Neural-network predictions for real and hypothetical materials.

With ML-r²SCAN+rVV10, we obtain for a (010)-oriented surface of monoclinic KNaGe$_2$O$_5$ (space group P2$_1$/c) an E$_{vac}$ − E$_{VBM}$ of 5.46 eV.

With ML-DFT-r2SCAN, we obtain for ScSi on GaSb(001) an interfacial energy per unit area (γ$_{int}$) of 0.33 J/m^2.

With ML-r²SCAN+U, we obtain for orthorhombic SrVCr$_{10}$MoO$_{20}$ (space group Cmce) an electron effective mass of 12.7 m_0.

Calculations on cubic Na$_2$S(110)/cubic Si(110) with ML-r²SCAN+rVV10 (remark: this method failed a lab check) yield an ideal work of separation (W$_{sep}$) of 1.11 J/m^2.